| Formula | Symmetry | Theory | Shear modulus G [GPa] |
|---|---|---|---|
| MgHfP2O8 | C2/c | ML-r²SCAN+rVV10 | 62 |